Machine-learning estimates, not calculations

Task: estimate the ML-HSE06 result for the nearest-neighbour configuration of Lu at a site normally held by Ca and a single O atom replacing F in fluorite CaF2.
Answer: binding energy (positive if they attract) (Lu_Ca(+1) + O_F(+1) → Lu_Ca–O_F(+2)) -0.48 eV

Task: estimate the ML-predicted HSE06 result for one Mn atom in an interstitial position adjacent to Te at a site normally held by O in sapphire (Al2O3).
Answer: binding energy of the neutral pair 0.51 eV

Task: estimate the surrogate HSE06 result for an interstitial Fe atom directly beside one C atom in place of a host O atom in monoclinic ZrO2.
Answer: pair binding energy (C_O(+1) + Fe_i(+1) → C_O–Fe_i(+2)) 1.15 eV

Q: What does surrogate HSE06 give for a Sc_Sn substitution beside aluminum at a tin site in rutile SnO2?
A: The binding energy for Al_Sn(-1) + Sc_Sn(-1) → Al_Sn–Sc_Sn(-2) is -0.35 eV.

Task: estimate the ML-HSE06 result for Y on In's site next to Zn on In's site in c-In2O3.
Answer: pair binding energy at total charge 0 0.16 eV

Q: What does ML-HSE06 give for a complex of a La_Ge substitution and a C atom at an interstitial site in alpha-Ge?
A: The association energy for La_Ge(-1) + C_i(+1) → La_Ge–C_i(0) is 1.12 eV.

Q: What does ML-HSE06 give for a Mg_Ga substitution paired with an extra, interstitial Cu atom in wurtzite GaN?
A: The binding energy (positive if they attract) (Mg_Ga(-1) + Cu_i(+1) → Mg_Ga–Cu_i(0)) is 0.88 eV.

Q: What does ML-predicted HSE06 give for Si on N's site next to Zr on Al's site in wurtzite AlN?
A: The stabilization energy of the pair in Si_N(+3) + Zr_Al(+1) → Si_N–Zr_Al(+4) is -0.57 eV.

Q: What does surrogate HSE give for interstitial Na next to interstitial vanadium (V, which isn't a vacancy) in monoclinic HfO2 [P21/c]?
A: The pairing energy (neutral pair from neutral constituents, isolated defects minus complex) is 1.14 eV.

Task: estimate the estimated HSE06 result for Al on C's site next to interstitial Li in diamond (C).
Answer: binding energy (positive if they attract) (Al_C(0) + Li_i(+1) → Al_C–Li_i(+1)) 1.33 eV

Task: estimate the ML-HSE06 result for a vacancy on the N sublattice with the N_O substitutional defect as its nearest neighbour in Si2N2O [Cmc21].
Answer: binding energy (positive if they attract) (N_O(-1) + v_N(0) → N_O–v_N(-1)) 0.39 eV

Task: estimate the estimated HSE06 result for Al on B's site next to I on As's site in c-BAs.
Answer: binding energy (attraction positive) for Al_B(0) + I_As(+2) → Al_B–I_As(+2) 0.15 eV